Approximate values: calculated results with some random noise added.

We report the approximate r²SCAN association energy ((F(O)-Si(Sc))^{0} formed from F(O)^{+} + Si(Sc)^{-}, energy cost of separating the pair) for F on O's site next to Si on Sc's site in cubic Sc2O3 (Ia-3) as about 0.6 eV.
The approximate r²SCAN result for the E(Si site, 1st atomic layer of Si0.75Ge0.25) − E(main interface site) of Pb replacing Ge or Si at the interface between Si0.75Ge0.25 and the Si(110) substrate (1.19×10¹⁴ per cm²) (remark: the alloy is an ordered stand-in) is about -0.02 eV.
In the approximate HSE description of the Ca(Hf)–Sr(Hf) complex in m-HfO2 (remark: the host may rearrange around Ca_Hf–Sr_Hf(0); the host may rearrange around Ca_Hf–Sr_Hf(-1)), the (0/−) thermodynamic transition level above the valence band edge is about 0.69 eV.
If approximate r2SCAN+rVV10 with HSE06 band edges is used for F-43m InSb(110) on Fd-3m Ge(110), the resulting conduction-band offset (InSb minus Ge) is -1.30 eV.
We consider Re migration by the vacancy mechanism in Au (Fm-3m, fcc, on Au's site, paired with a vacancy of Au), for which the approximate r²SCAN peak energy of the highest guest-atom jump is about 0.87 eV.
For a system consisting of 1L PtTe2 in contact with 1T-TaS2, the approximate r2SCAN+rVV10 rigid work of separation is about 0.1 J m-2.
Turning to rhodium containing dissolved tantalum at 550 kelvin, the approximate r²SCAN free energy change per solute atom on segregation from the bulk to grain boundaries amounts to about -0.3 eV.
The approximate r²SCAN value of the E_seg (from bulk Si) for C_Ge or C_Si at the Ge/Si(111) interface (0.65×10¹⁴ per cm²) is -0.13 eV.
Method: approximate HSE06 with spin–orbit coupling; property: valence-band offset (GaN minus In0.1875Al0.6875Ga0.125N); structure: the interface of GaN with In0.1875Al0.6875Ga0.125N on a (0001) GaN substrate (remark: this method failed a lab check: barrier for holes); value: about 0.32 eV.
Note that the approximate r2SCAN (VASP, relaxed, k points: 3) ΔE_seg (bulk reference) for wide sample 3 of an amorphous Ti0.50(Si,Ge)0.50 contact to Si0.5Ge0.5 with S inserted in a void within the film (site 1, next to 1 Ti, 3 Ge and 3 Si) is -2.05 eV.
Applied to the O(As)–Si(As) complex in GaAs, approximate HSE gives the association energy (Fermi level in the middle of the gap, energy cost of separating the pair) as about -0.06 eV.
